Learned estimates of DFT results for real and hypothetical materials (not first-principles results)

ML-r2SCAN+U run on Ra2MnTa2O8 (radium manganese tantalum oxide) in #15, (100) face, from the bulk band edges finished: ionization potential = 3.41 eV
ML-HSE06 hybrid DFT run on K3Pa3Pt2W3O22 in #1 finished: estimated band gap Eg = 2.85 eV
ML-r2SCAN meta-GGA run on C4H20N4O6P2Zn in #14 (remark: without LO-TO splitting) finished: highest phonon wavenumber at q = 0 (without LO–TO splitting) = 3422 cm⁻¹
ML-r2SCAN+rVV10 run on Ni-Zn-In compound NiZnIn3 in #156 finished: estimated band gap Eg = 0.00 eV